Surrogate-model predictions

ZrO2 in P21/c, interstitially diffusing Bi carrying total charge +5, monoclinic | surrogate HSE06 | long-range migration barrier: 2.23 eV